Crystal, Functional, n-type SBH [eV]
film of Pb(111) on ScPO₄(100) (zircon type), ML-r2SCAN+rVV10 with HSE06 band edges, 1.73
Ag(111) on PbF2(111) (fluorite structure), ML-r2SCAN+rVV10 with HSE06 band edges, 2.25
film of In(101) on KMgF₃(110) (cubic perovskite type), ML-r2SCAN+rVV10 with HSE06 band edges, 3.01
film of Ir(111) on Sr₂TiO₄(001) (K2NiF4 type), ML-r2SCAN+rVV10 with HSE06 band edges, 1.28
film of Rh(111) on CaSnO₃(001) (orthorhombic perovskite type), ML-r2SCAN+rVV10 with HSE06 band edges, 1.06
film of CuZn(110) on YF₃(001) (β-YF3 type), ML-r2SCAN+rVV10 with HSE06 band edges, 4.30
AgMg(110) on AlF3(10−10) (rhombohedral trifluoride structure), ML-r2SCAN+rVV10 with HSE06 band edges, 2.34
film of Cd(0001) on Hf-terminated SrHfO₃(010) (orthorhombic perovskite type), ML-r2SCAN+rVV10 with HSE06 band edges, 2.32